Surrogate-model predictions

| formula | theory | remark | work of interfacial separation [J/m²] |
|---|---|---|---|
| bcc Nb(110)/half-Heusler LiAlSi(100) interface | estimated r2SCAN+rVV10 | this method failed a lab check: work of separation | 3.1 |
| cubic Fe(100)/trigonal Ge2As2Te5(0001) interface | estimated r2SCAN+rVV10 | this method failed a lab check: work of separation | 2.1 |
| orthorhombic Na2PtO2(011)/monoclinic ScTaO4(010) interface | estimated r2SCAN+rVV10 | - | 1 |
| orthorhombic PdGe(111)/hexagonal Ti2InN(0001) interface | estimated r2SCAN+rVV10 | - | 4 |
| cubic MgPd(110)/monoclinic Ga4GeO8(20-1) interface | estimated r2SCAN+rVV10 | this method failed a lab check: work of separation | 1 |
| L12 CuAu3(111)/orthorhombic Hf3AlN(001) interface | estimated r2SCAN+rVV10 | - | 3.3 |
| I4/mmm Pt2Si(100) on Pnma LaRhO3(001) | estimated r2SCAN+rVV10 | this method failed a lab check: work of separation | 2.5 |
| fcc Rh(111)/cubic RbCl(100) interface | estimated r2SCAN+rVV10 | this method failed a lab check: work of separation | 0.5 |
| cubic ScAs(100)/tetragonal PbClF(001) interface | estimated r2SCAN+rVV10 | this method failed a lab check: work of separation | 0.3 |
| cubic HoTl(111)/cubic C(100) interface | estimated r2SCAN+rVV10 | this method failed a lab check: work of separation | 3.3 |
| monoclinic Sr2B2O5(101)/rhombohedral B6P(10-11) interface | estimated r2SCAN+rVV10 | - | 0.4 |
| rhombohedral Bi2GeTe4(0001)/tetragonal Bi2O2Se(103) interface | estimated r2SCAN+rVV10 | - | 0.4 |